These calculated values have been blurred a little, so none is exact

Formula & Space group & System & Functional & Remark & Result \\
\hline
3C-CSi & F-43m, no. 216 & oxygen–hydrogen defect pair (O_C–H_i) & approximate HSE06 & - & binding energy Eb for neutral pair from neutral constituents (positive if bound) 2.18 eV \\
Si2N2O & Cmc21 & P on Si's site next to interstitial H & approximate HSE06 & - & binding energy Eb for P_Si^{-} + H_i^{-} -> (P_Si-H_i)^{2-} (positive if bound) 0.53 eV \\
monoclinic O2Zr & P21/c, no. 14 & chlorine–fluorine defect pair (Cl_O–F_O) & approximate HSE06 & - & transition level (0/2-) above Ev 5.1 eV \\
zinc-blende AsGa & - & zinc–vacancy defect pair (Zn_Ga–Va_As) & approximate HSE06 & v_As can rearrange into a lower defect & binding energy Eb for EF at midgap (positive if bound) 0.33 eV \\
α-quartz SiO2 & P3221 & Hf on Si's site next to P on Si's site & approximate HSE06 & - & binding energy Eb for neutral pair from neutral constituents (positive if bound) 0.89 eV \\
monoclinic HfO2 & - & nitrogen–vacancy defect pair (N_O–Va_O) & approximate HSE06 & - & binding energy Eb for N_O^{-} + Va_O^{+} -> (N_O-Va_O)^{0} (positive if bound) 0.41 eV \\
ZnO & P63mc & Br migration by the interstitial mechanism, wurtzite, charge -1 & approximate r2SCAN & - & 3D migration barrier 1.26 eV \\
hexagonal GaN & - & tin–fluorine defect pair (Sn_Ga–F_i) & approximate HSE06 & - & donor level (+/0) above Ev 0.09 eV \\
cubic diamond (C) & - & boron–magnesium defect pair (B_C–Mg_C) & approximate HSE06 & - & binding energy Eb for neutral pair from neutral constituents (positive if bound) 3.06 eV \\
hexagonal La2O3 & - & nitrogen–vacancy defect pair (N_O–Va_O) & approximate HSE06 & a level of N_O–v_O may be missing & binding energy Eb for neutral pair from neutral constituents (positive if bound) 2.64 eV \\
2H-AlN & - & beryllium–lithium defect pair (Be_Al–Li_Al) & approximate HSE06 & - & binding energy Eb for Be_Al^{0} + Li_Al^{+} -> (Be_Al-Li_Al)^{+} (positive if bound) 0.24 eV \\
zinc-blende CdTe & F-43m, no. 216 & interstitial titanium (Ti_i) diffusion, 1+ charge state, unpaired electrons: 3 & approximate r2SCAN & The search reached its limit of time before it had tried every likely hop, so a lower path is likelier than usual & 3D migration barrier 0.52 eV \\